Output of a DFT surrogate for materials that may not exist

Tl<sub>4</sub>CrO<sub>10</sub>Hg<sub>2</sub> (P2<sub>1</sub>/c, no. 14) was studied in ML-r²SCAN, where its effective mass of electrons equals 0.56 m0.

Within ML-r2SCAN+rVV10, In<sub>2</sub>CBr<sub>2</sub> (P-3m1, no. 164) is found to have an effective mass of electrons of 0.206 m0.

Within ML-r2SCAN+rVV10, ordered Cs<sub>0.5</sub>Li<sub>0.5</sub>Se<sub>2</sub> (P2<sub>1</sub>2<sub>1</sub>2<sub>1</sub>, no. 19) is found to have an effective mass of electrons of 1.01 m0.

Within ML-r2SCAN+rVV10, ordered Cs<sub>1.5</sub>K<sub>0.5</sub>AgP (Pm, no. 6) is found to have an effective mass of electrons of 0.42 m0.

MoMnSr<sub>2</sub>O<sub>6</sub> (I4/m, no. 87) was studied in ML-r2SCAN+U, where its effective mass of electrons equals 1.54 m0.

Be<sub>3</sub>MgSe<sub>4</sub> (Cmcm, no. 63) was studied in ML-r2SCAN+rVV10, where its effective mass of electrons equals 0.41 m0.

Hf<sub>12</sub>Sr<sub>2</sub>GeSe<sub>27</sub> (R-3m, no. 166) was studied in ML-r2SCAN+rVV10, where its effective mass of electrons equals 0.59 m0.

Within ML-r2SCAN+rVV10, ordered Rb<sub>0.5</sub>Li<sub>0.5</sub>GaBr<sub>4</sub> (R-3, no. 148) is found to have an effective mass of electrons of 0.46 m0.

Cu<sub>3</sub>Na<sub>2</sub>CsP<sub>2</sub> (R-3m, no. 166) was studied in ML-r²SCAN, where its effective mass of electrons equals 0.267 m0.

SrK<sub>3</sub>B<sub>5</sub>O<sub>10</sub> (P-1, no. 2) was studied in ML-r²SCAN, where its effective mass of electrons equals 0.58 m0.

Within ML-r²SCAN, Bi<sub>2</sub>Al<sub>2</sub>KCsO<sub>7</sub> (Imm2, no. 44) is found to have an effective mass of electrons of 0.83 m0.

C<sub>12</sub>H<sub>14</sub>N<sub>4</sub>O<sub>3</sub> (P-1, no. 2) was studied in ML-r²SCAN, where its effective mass of electrons equals 8.0 m0.